# Values estimated by a neural network for materials that may not exist

With ML-r2SCAN+U, we obtain for orthorhombic Al4VNiO10 (aluminum vanadium nickel oxide) (space group Imm2) (at 300 K) a heat capacity weighted anharmonic linewidth percent of frequency of 1.6.
Calculations on Sr2AgTaO6 (space group P212121) (at 300 K) with ML-r2SCAN meta-GGA yield a heat capacity weighted anharmonic linewidth percent of frequency of 3.3.
With ML-r2SCAN meta-GGA, we obtain for orthorhombic Be2TaN3 (beryllium tantalum nitride) (space group Cmc21) (at 300 K) a heat capacity weighted anharmonic linewidth percent of frequency of 0.9.
With ML-r2SCAN+rVV10, we obtain for Cs2Te2 (space group P-62m) (at 300 K) a heat capacity weighted anharmonic linewidth percent of frequency of 6.0.